Estimates, from a fitted model

# ML-estimated bulk modulus K [GPa]; ML-estimated shear modulus [GPa]; ML-estimated modulus of elasticity [GPa]; ML-estimated T_m [K]
MnNb2Pb3O9: 110, 53, 130, 1500
BaYbSi4N7: 180, 110, 284, 2400
Rb2OsO4 (P-62m): 37, 17, 44.5, 1000
Zn0.13Pd0.87: 180, 50, 143, 1600
CGe: 200, 160, 368, 2000
SrIr6BrF19: 46, 18, 47.2, 870
Si0.79Ge0.21: 90, 61, 147, 1500
WNbCo: 260, 100, 282, 2000
SiRuO4: 160, 90, 226, 1500
ScB6: 170, 80, 211, 2400
ZnB4O7: 220, 120, 316, 1400
KSmGeO4: 80, 36, 92, 1700
Ca0.14Sr0.86WO4: 74, 35, 88, 1700
NaCa4(BN2)3 (Im-3m): 90, 47, 115, 1700
NdScSe3 (Pnma): 69, 33, 82, 1700
KI3: 7.3, 3.9, 10.1, 510
Tl2Al2GeS2O10: 39, 23, 56, 1000
HgSe2: 47, 16, 43.0, 790
PSi6: 90, 63, 151, 1400
Nd3Bi5O12: 71, 37, 93, 1500
W3In5.76Te1.24 (Im-3m): 90, 42, 109, 1300
NbGeTe2: 49, 27, 70, 1200
RhS4: 60, 41, 101, 980
Cs2TeAuBr9: 11, 5.0, 13.2, 560
ZnAsSe3: 32, 17, 42.7, 830
SmGaO3: 190, 90, 232, 2000
Ca0.4La0.6ScO2.833: 160, 80, 210, 2400
In10Ga3As6H3Se12: 33, 18, 44.3, 990
Fe(ClO3)3: 23, 13, 33.5, 440
Al0.53Ga0.47PO4: 33, 29, 65, 1200
MgPtF6 (Fm-3m): 35, 30, 70, 1000
Sc2Al4O9: 200, 120, 299, 2200